Estimates, from a fitted model

For each compound: ML-estimated bulk modulus [gigapascals]; ML-estimated Debye temperature Θ_D [K]; ML-estimated formation energy [eV/atom]; ML-estimated volume per atom V₀ [Å^3]
SrIn₄Ni, 57 227 -0.38 23.4
ZrSnO₃, 27.1 297 -2.77 16.88
ZrSn, 105 294 -0.69 22.4
CaHf2EuO6 (space group Pnma), 159 442 -3.69 13.20
cubic B₀.₆Pd₀.₄ (space group Fm3̄m), 220 421 -0.14 9.85
Ag4AuF7, 51 175 -1.14 14.82
Mo3O7Cl4, 19.5 222 -1.62 19.08
Ni₀.₈Fe₀.₂O, 186 565 -1.32 9.38
hexagonal PdCo₄ (space group P6₃/mmc), 187 406 -0.02 11.88
rhombohedral S₄O₉ (space group R3̄), 7.4 190 -1.15 17.30
Ru₀.₉Rh₀.₁PbO₃, 154 304 -1.18 12.66
Sc₁.₈₈In₀.₁₂O₃, 185 661 -3.82 11.90
Dy₀.₆₁La₀.₃₉SbO₄, 140 389 -2.66 13.62
Re₀.₄₆Mo₀.₅₄C, 391 650 -0.15 10.18
Mg3Tl2Te6, 25.5 146 -0.60 31.9
CeGe₄Sb₁₂, 53 219 -0.21 27.2
hexagonal BeSb (space group P6₃mc), 69 355 -0.01 19.10
LaGa₄P₁₂, 66 391 -0.46 19.53
LuNb0.9Bi0.1O4, 172 391 -3.30 11.99
ordered Hf₀.₇₅Ti₀.₂₅Fe₂, 176 393 -0.28 14.01
CsH₀.₀₅F₀.₉₅, 23.9 165 -2.81 27.0
Co₂.₀₁TiO₄.₄₃F₁.₉H₀.₁, 100 474 -2.19 11.03
Zr₃Ce₂B₆Ge₃, 141 441 -0.86 14.85
Zn3NiMoN4, 156 433 -0.28 11.44